Predictions of a model fitted to DFT for known or invented materials.

Formula, Symmetry, Functional, Largest piezoelectric shear constant d [pC/N]
Ag2MoS4, I-42m, ML-r2SCAN+rVV10 and r2SCAN, 6.3
technetium iridium silicide (TcIrSi3), "Pna2_1, No. 33", ML-r2SCAN, 8.4
magnesium lutetium oxide (Mg3Lu4O9), "R3, No. 146", ML-r2SCAN, 5.6
MgZn2S3, Cmc21, ML-r2SCAN, 7.3